Calculated results with some random noise added

crystal  system  theory  remark  result
4H-SiC  Ge on Si's site next to a vacancy of C  approximate HSE06  -  transition level below conduction band (+1/0) 1.38 eV
α-quartz SiO2  As on Si's site next to interstitial F  approximate HSE06  the host may rearrange around As_Si–F_i(-2)  transition level below conduction band (0/-2) 2.17 eV
β-Si3N4  P on Si's site next to a vacancy of N  approximate HSE06  P_Si–v_N can rearrange into a lower defect  0/-3 level below the conduction band minimum 1.07 eV
zinc-blende GaAs  Ga on As's site next to Te on As's site  approximate HSE06  -  +1/0 level below the conduction band minimum 1.21 eV
wurtzite GaN  Be on Ga's site next to Ca on Ga's site  approximate HSE06  -  charge transition level (-1/-2) below the conduction band minimum 1.59 eV
zinc-blende GaP  vacancy on the Ga sublattice next to the N-on-P substitution  approximate HSE06  N_P–v_Ga can rearrange into a lower defect  CBM-referenced depth of ε(-2/-3) 0.87 eV
monoclinic HfO2  W on the Hf sublattice adjacent to Sn on the Hf sublattice  approximate HSE06  -  charge transition level (+1/0) below the conduction band minimum 2.07 eV
silicon  interstitial Mn  approximate HSE06  -  CBM-referenced depth of ε(+1/0) 0.07 eV
rhombohedral LaAlO3  first-neighbour pair formed by Sr on the La sublattice and a single O vacancy  approximate HSE06  -  0/-1 transition level relative to the CBM (downward) 1.18 eV